# ML estimates for materials that may not exist

Calculations on the (201) facet of Ni2AlZr2N5 [C2/m, No. 12] with ML-DFT-r2SCAN yield an ionization potential of 4.44 eV.
Calculations on the (10-13) facet of CsPaSb2 [P-3m1, No. 164] with ML-DFT-r2SCAN yield an ionization potential of 3.37 eV.
With ML-DFT-r2SCAN, we obtain for the (010) surface of Fe3(PO4)2 [P21/c] an ionization potential of 4.58 eV.
With ML-DFT-r2SCAN, we obtain for the (001) facet of Y2S3 [Pnma, No. 62] an ionization potential of 5.60 eV.
Calculations on the (0001) facet of K2SrS2 [P-3m1, No. 164] with ML-DFT-r2SCAN yield an ionization potential of 2.40 eV.
Calculations on the (110) facet of Al2SnS [I-42d, No. 122] with ML-DFT-r2SCAN yield an ionization potential of 4.97 eV.
Calculations on the (001) facet of Ba8Mn8O21 [Pm, No. 6] with ML-r2SCAN+U yield an ionization potential of 3.87 eV.
Calculations on the (111) facet of CsKTe [P4/nmm, No. 129] with ML-r2SCAN+rVV10 yield an ionization potential of 3.31 eV.
Calculations on the (100) surface of LaInN2 [Pnma] with ML-DFT-r2SCAN yield an ionization potential of 4.20 eV.
Calculations on the (10-1) facet of Ca2Si2O7 [P2_1/m, No. 11] with ML-r2SCAN+rVV10 yield an ionization potential of 6.08 eV.
With ML-DFT-r2SCAN, we obtain for the (100) facet of ordered Mg0.8Zn0.2Se [I-4, No. 82] an ionization potential of 6.41 eV.
With ML-DFT-r2SCAN, we obtain for the (100) facet of SrTe [Fm-3m, No. 225] an ionization potential of 4.73 eV.
Calculations on the (010) facet of ordered Ba3.5Sr0.5ZnIrO8 [Cmmm, No. 65] with ML-DFT-r2SCAN yield an ionization potential of 3.15 eV.
With ML-DFT-r2SCAN, we obtain for the (101) surface of HgCdBe2Te4 [I-4] an ionization potential of 5.46 eV.
Calculations on the (001) facet of KAgTe [P4/nmm, No. 129] with ML-r2SCAN+rVV10 yield an ionization potential of 2.63 eV.
Calculations on the (211) surface of AlS [I4/mmm] with ML-DFT-r2SCAN yield an ionization potential of 5.19 eV.
Calculations on the (001) facet of C14H14CoO7 [C2/c, No. 15] with ML-r2SCAN+rVV10 yield an ionization potential of 4.47 eV.
Calculations on the (0001) facet of CsLiHfF6 [P-31c, No. 163] with ML-DFT-r2SCAN yield an ionization potential of 7.92 eV.
With ML-DFT-r2SCAN, we obtain for the (100) facet of CdGaAsS [Pca2_1, No. 29] an ionization potential of 5.67 eV.
Calculations on the (0001) facet of LiSr2Zn2P3 [P6_3/mmc, No. 194] with ML-r2SCAN+rVV10 yield an ionization potential of 3.98 eV.
Calculations on the (10-11) surface of Ba3V2O8 [R-3m] with ML-r2SCAN+rVV10 yield an ionization potential of 4.77 eV.
Calculations on the (21-30) surface of TlFeW2O8 [P-3m1] with ML-DFT-r2SCAN yield an ionization potential of 7.33 eV.
With ML-DFT-r2SCAN, we obtain for the (001) facet of NaCuSnTeSe [Pnma, No. 62] an ionization potential of 4.11 eV.
With ML-DFT-r2SCAN, we obtain for the (010) facet of Ag2ZnSiTe4 [Pc, No. 7] an ionization potential of 5.31 eV.
With ML-DFT-r2SCAN, we obtain for the (211) facet of Ba2SrWO6 [I4/m, No. 87] an ionization potential of 4.84 eV.
Calculations on the (10-1) facet of Mg2TaN3 [C2/c, No. 15] with ML-DFT-r2SCAN yield an ionization potential of 4.74 eV.
With ML-r2SCAN+rVV10, we obtain for the (121) facet of Ba2Ta3Al3N6O5 [Pnma, No. 62] an ionization potential of 4.94 eV.
With ML-DFT-r2SCAN, we obtain for the (11-3) facet of SiS2 [C2/m, No. 12] an ionization potential of 6.56 eV.
With ML-DFT-r2SCAN, we obtain for the (010) facet of CdSiP2 [Pca2_1, No. 29] an ionization potential of 5.63 eV.
With ML-r2SCAN+rVV10, we obtain for the (0001) facet of Li4CaP2 [R-3m, No. 166] an ionization potential of 3.23 eV.
With ML-DFT-r2SCAN, we obtain for the (110) facet of La3Y5O12 [Ia-3d, No. 230] an ionization potential of 4.54 eV.
With ML-r2SCAN+rVV10, we obtain for the (01-18) facet of Rb3Sc3US8 [R-3m, No. 166] an ionization potential of 3.57 eV.